Calculated results with some random noise added

The 1NN complex of Si on the Hf sublattice with substitutional La on the Hf site in polar orthorhombic HfO2 was studied in approximate HSE06, where its stabilization energy of the pair in La_Hf(-1) + Si_Hf(+1) → La_Hf–Si_Hf(0) equals 0.97 eV.
A nearest-neighbor pair of magnesium at a zirconium site and magnesium on the zirconium site in monoclinic ZrO2 [P21/c] was studied in approximate HSE06, where its equilibrium binding energy at the conduction band's bottom equals -0.38 eV.
Within approximate HSE06, the nearest-neighbour configuration of an extra H atom between lattice sites and the Te vacancy in zinc-blende ZnTe (remark: v_Te–H_i can rearrange into a lower defect; v_Te can rearrange into a lower defect) is found to have a neutral binding energy of 1.55 eV.
Within approximate HSE06, lanthanum substituting for aluminum paired with a missing aluminum atom in alpha-Al2O3 [R-3c] (remark: La_Al–v_Al can rearrange into a lower defect; v_Al can rearrange into a lower defect) is found to have a binding energy (positive if they attract) (La_Al(0) + v_Al(-1) → La_Al–v_Al(-1)) of 1.89 eV.